Estimates for ideal, clean interfaces

formula  functional  remark  work of separation [J/m²]
cubic Cu₃Au(111)/PbFCl-type CaHBr(001) interface  surrogate r2SCAN+rVV10  this method failed a lab check: work of separation  0.3
Pm-3m YPt3(110) on Pm-3m NiAl(110)  surrogate r2SCAN+rVV10  -  4.4
tetragonal TiAl(101)/orthorhombic MgGeN₂(010) interface  surrogate r2SCAN+rVV10  this method failed a lab check: work of separation  2.7
I-42d CuPN2(101) on P42/mnm MnO2(100)  surrogate r2SCAN+rVV10  -  1.6
orthorhombic V₆Si₅(010)/tetragonal Ti₅Te₄(110) interface  surrogate r2SCAN+rVV10  -  1.6
cubic Co₂MnGa(111)/tetragonal Pr₂O₂Te(101) interface  surrogate r2SCAN+rVV10  this method failed a lab check: work of separation  1.6
CuZn(110) on HfN(001) (rock salt structure)  surrogate r2SCAN+rVV10  this method has passed no lab check, and failed one on pairs that react  2.5
P-3m1 Sc2C(0001) on I4/mmm In(110)  surrogate r2SCAN+rVV10  -  2.3
cubic Mo₃Ge(111)/fcc Cu(110) interface  surrogate r2SCAN+rVV10  -  4
hexagonal Pm(0001)/orthorhombic Rb₂PtS₂(011) interface  surrogate r2SCAN+rVV10  this method failed a lab check: work of separation  1.2
hexagonal NbAu₂(112̄0)/hexagonal Be(0001) interface  surrogate r2SCAN+rVV10  -  3.8
Fm-3m Rh(110) on P-1 Te3SeO8(001)  surrogate r2SCAN+rVV10  this method failed a lab check: work of separation  1
C15 YPt₂(110)/cubic Ca(110) interface  surrogate r2SCAN+rVV10  -  2.7
B2 VTc(100)/C15 LuIr₂(111) interface  surrogate r2SCAN+rVV10  -  5.2
hexagonal Ru(101̄0)/cubic LaSe(100) interface  surrogate r2SCAN+rVV10  -  3.1
Sb(0001)/CuAl2-type Ni₂B(101)  surrogate r2SCAN+rVV10  this method has passed no lab check, and failed one on pairs that react  1.9
monoclinic MgV₂O₆(001)/rhombohedral AlF₃(011̄2) interface  surrogate r2SCAN+rVV10  -  0.7
bcc Mo(100)/monoclinic TaSe₃(001) interface  surrogate r2SCAN+rVV10  -  2.6
tetragonal Ti₅Te₄(100)/hcp Tl(101̄1) interface  surrogate r2SCAN+rVV10  -  0.5
Pnma PtSi(101) on Im-3m Fe(110)  surrogate r2SCAN+rVV10  -  3.8
Ga(010)/TiSi₂(001) (C54 type)  surrogate r2SCAN+rVV10  this method has passed no lab check, and failed one on pairs that react  2.1
SnSe(100) (Pnma)/cubic ZnSe(110) interface  surrogate r2SCAN+rVV10  -  0.3
C15 ZrW₂(110)/tetragonal W₂B(101) interface  surrogate r2SCAN+rVV10  -  6.9
Ag(111) on Nb-ended NbB2(0001) (aluminium diboride structure)  surrogate r2SCAN+rVV10  this method has passed no lab check, and failed one on pairs that react  3.3
CuAu(101)/fluorite-type BaF₂(110)  surrogate r2SCAN+rVV10  this method failed a lab check: a work of adhesion's change between two substrates  0.4
rhombohedral PdCoO₂(011̄5)/B2 ErMg(110) interface  surrogate r2SCAN+rVV10  -  4.3
cubic Rb₂O(111)/orthorhombic As₂O₅(101) interface  surrogate r2SCAN+rVV10  -  2.1
cubic LaCd(111)/cubic Rb₂Se(111) interface  surrogate r2SCAN+rVV10  this method failed a lab check: work of separation  0.9
cubic YB₁₂(100)/cubic TiIr₃(110) interface  surrogate r2SCAN+rVV10  -  4.9
hexagonal Na₃As(0001)/chalcopyrite CaGeN₂(110) interface  surrogate r2SCAN+rVV10  -  0.6
rock-salt NaI(110)/monoclinic Cu₂SiSe₃(010) interface  surrogate r2SCAN+rVV10  -  0.3
R3m NiS(11-20) on Fm-3m InTe(111)  surrogate r2SCAN+rVV10  -  1.1